# Values estimated by a neural network for real and hypothetical materials (not first-principles results)

1. Zr3In on a 4H-SiC(0001) substrate: ML-DFT-r2SCAN interface energy 0.54 J/m²